At the ML-r²SCAN level, ScY2Al20 (space group Fd-3m) shows a reflectance at 650 nm of 75.8 %.
At the ML-r²SCAN level, Ti2TaN3 (space group C2/m) shows a cohesive energy per atom of 6.99 eV per atom.
According to ML-r²SCAN, Sm2GdMo3Cl3O12 (space group P-1) has a lattice vibrational free energy at 298 K of 25 meV atom⁻¹.
According to ML-r²SCAN, RuS2O6 (space group P2_1/c) has a CB1–CB2 separation within the CBM spin channel of 0.02 eV.
According to ML-r²SCAN, Al3CuY3Si2 (space group I-4m2) has a root-mean-square Fermi velocity of 4.67 ×10⁵ m/s.
According to ML-r2SCAN+rVV10 shifted to the HSE06 gap, Bi2HgRb4 (space group R-3m) has a real part of the refractive index for E ∥ c at 589 nm of 4.53.
According to ML-r2SCAN and r2SCAN+rVV10, C12H24Cl2CaTi6O7 (space group C2) has a below-bandgap Fresnel reflectance of 0.095.
At the ML-r2SCAN+rVV10 level, Pd3NiSe8 (space group P-3m1) shows a cohesive energy per atom of 3.65 eV per atom.
According to ML-r²SCAN, Hf2TlSn2SbAu4 (space group P4/nmm) has a density of states at the Fermi level of 0.310 per eV per atom.
According to ML-r²SCAN, LuScAs2O8 (space group I41/a) has an infrared intensity sum of 9007 km/mol.
According to ML-r2SCAN with spin–orbit coupling, C14H14I2Zr2O4 (space group P-1) has a band gap Eg including spin-orbit coupling (r2SCAN) of 2.49 eV.
According to ML-r²SCAN, PtBa8As2 (space group C2/m) has a resistivity × MFP along the best axis of 61.3 ×10⁻¹⁶ Ω m².
At the ML-r²SCAN level, ZnAl2Mg2Y2Ge8S9 (space group P-1) shows a mass per unit volume of 3.87 g cm⁻³.
According to ML-r2SCAN+rVV10, SiSr (space group Cmcm) has a universal elastic anisotropy index of 0.32.
According to ML-r²SCAN, Al2Ir3Mg (space group P4/mmm) has a Debye-averaged speed of sound of 3.46 km s⁻¹.
At the ML-r2SCAN+rVV10 level, Ag2BaGeS4(110) [I-42m] on Mg2GeO4(110) [Fd-3m] shows a minimum interfacial distance of 2.17 Å.